ML estimates for known or invented materials (not calculations).

- Zr₂Ni(110)/Zr₅Ge₃(10-10) junction: ML-r2SCAN+rVV10 (remark: this method failed a lab check) ideal work of separation (W_sep) 4.00 J/m2
- Pbam Y4C5(110) on R-3m PtCoO2(0001): ML-r2SCAN+rVV10 (remark: this method failed a lab check) ideal work of separation (W_sep) 4.75 J/m2
- P63/mmc GaSe(0001) on Fd-3m LiGa(111): ML-r2SCAN+rVV10 (remark: this method failed a lab check) ideal work of separation (W_sep) 0.39 J/m2
- R-3m B6P(10-11) on P21/m HfSe3(001): ML-r2SCAN+rVV10 (remark: this method failed a lab check) ideal work of separation (W_sep) 1.12 J/m2
- P21/m Ir4Si5(001) on P21/c TaON(11-1): ML-r2SCAN+rVV10 (remark: this method failed a lab check) ideal work of separation (W_sep) 2.20 J/m2
- Imma BaAg2(112) on Im-3m Ta(110): ML-r2SCAN+rVV10 (remark: this method failed a lab check) ideal work of separation (W_sep) 2.22 J/m2
- F-43m BeTe(110) on P42/n Nb3Si(100): ML-r2SCAN+rVV10 (remark: this method failed a lab check) ideal work of separation (W_sep) 1.85 J/m2
- ZrB₁₂(111)/ZnO(11-20) junction: ML-r2SCAN+rVV10 (remark: this method failed a lab check) ideal work of separation (W_sep) 2.45 J/m2
- SiO₂(101) (P4₁2₁2)/ScPdSb(100) junction: ML-r2SCAN+rVV10 (remark: this method failed a lab check) ideal work of separation (W_sep) 1.93 J/m2
- CuNbO₃(110)/Ga₂AsP(112) [zincblende (110)] junction: ML-r2SCAN+rVV10 (remark: this method failed a lab check) ideal work of separation (W_sep) 0.85 J/m2
- rhombohedral MoS₂(0001)/SCoO₂(01-12) (R-3m) junction: ML-r2SCAN+rVV10 (remark: this method failed a lab check) ideal work of separation (W_sep) 0.38 J/m2
- NaMgF₃(010)/Nb₄O₅(100) junction: ML-r2SCAN+rVV10 (remark: this method failed a lab check) ideal work of separation (W_sep) 1.44 J/m2
- P4/nmm Bi2OS2(001) on P63/mmc BaAgSb(10-10), fit 2: ML-r2SCAN+rVV10 (remark: this method failed a lab check) ideal work of separation (W_sep) 0.40 J/m2
- RuO₂(110)/Nb₂AlC(0001) junction: ML-r2SCAN+rVV10 (remark: this method failed a lab check) ideal work of separation (W_sep) 5.02 J/m2
- PdP₂O₆(010)/MnTe(10-10) junction: ML-r2SCAN+rVV10 (remark: this method failed a lab check) ideal work of separation (W_sep) 0.72 J/m2
- TiC(100)/Ga₂S₃(010) junction: ML-r2SCAN+rVV10 (remark: this method failed a lab check) ideal work of separation (W_sep) 0.69 J/m2
- Fm-3m HfC(100) on Pnna GeAsSe(001): ML-r2SCAN+rVV10 (remark: this method failed a lab check) ideal work of separation (W_sep) 0.55 J/m2
- NaF(100)/YSF(0001) junction, coincidence cell 4: ML-r2SCAN+rVV10 (remark: this method failed a lab check) ideal work of separation (W_sep) 0.52 J/m2
- Ti(0001)/Ta₂C(0001) junction, coincidence cell 3: ML-r2SCAN+rVV10 (remark: this method failed a lab check) ideal work of separation (W_sep) 5.40 J/m2
- fcc Co(111)/BaSnO₃(100) junction: ML-r2SCAN+rVV10 (remark: this method failed a lab check) ideal work of separation (W_sep) 2.00 J/m2
- Ac(100)/YbHg(110) junction: ML-r2SCAN+rVV10 (remark: this method failed a lab check) ideal work of separation (W_sep) 1.49 J/m2
- I-42d CuGaS2(101) on Fm-3m TiC(100): ML-r2SCAN+rVV10 (remark: this method failed a lab check) ideal work of separation (W_sep) 0.98 J/m2
- NbIr₃(110)/Ba₃V₂O₈(01-12) junction: ML-r2SCAN+rVV10 (remark: this method failed a lab check) ideal work of separation (W_sep) 1.52 J/m2
- CaF₂(111)/MgB₉N(10-11) junction: ML-r2SCAN+rVV10 (remark: this method failed a lab check) ideal work of separation (W_sep) 0.94 J/m2